Crystal & Symmetry & Case & Method & Remark & Result \\
\hline
Li$_2$B$_2$Se$_5$ & C2/c, no. 15 & (100) slab & ML-r2SCAN+rVV10 & - & IP 5.35 eV \\
I4/mmm KrF2(101) on I-42d CdSnP2(110) & - & - & ML-r2SCAN+rVV10 with HSE06 band edges & - & barrier height for holes going from the film to the substrate -2.35 eV \\
CdInSbTe & R3m, no. 160 & iodine incorporated on the tellurium sublattice (ITe) & ML-HSE06 & further charges may be stable & donor level (0/1+) above E$_v$ 0.82 eV \\
amorphous Al53Co47 oxynitride with 34% N & - & - & ML-r2SCAN & a learned potential made the glass & zero-frequency dielectric constant 11.9 \\